Estimates from a network trained on simulations (not calculations):

formula & functional & remark & effective work function of the metal on the dielectric [eV] \\
\hline
VZn on amorphous HfO2 & ML-r²SCAN & a learned potential made the glass; this method failed a lab check & 3.78 \\